Machine-learning estimates, not calculations

Crystal & Space group & System & Method & Remark & Result \\
\hline
α-Al2O3 & R-3c & Ca on Al's site next to Te on O's site & ML-predicted HSE06 & shallow levels aren't counted & (+5/+4) transition level below the conduction band 7.85 eV \\
cubic Y$_{2}$O$_{3}$ & - & (N$_\text{O}$–Ag$_\text{Y}$) defect complex & ML-HSE06 & shallow levels aren't counted & (+2/+1) double donor level below the conduction band 3.81 eV \\
monoclinic HfO$_{2}$ & No. 14 & (V$_\text{O}$–P$_\text{Hf}$) defect complex & surrogate HSE06 & shallow levels aren't counted & (0/-1) acceptor level below the conduction band 1.44 eV \\
h-BN & - & interstitial vanadium adjacent to a Sn-on-B substitution & estimated HSE06 & shallow levels aren't counted & (+2/+1) double donor level below the conduction band 4.38 eV \\